Neural-network predictions (not simulated directly):

| Crystal | Space group | Functional | Total (electronic + ionic) dielectric constant |
|---|---|---|---|
| MgSiAs2 | I-42d | ML-r2SCAN meta-GGA | 10.9 |
| paraelectric Sn2P2S6 | - | ML-r2SCAN meta-GGA | 36.7 |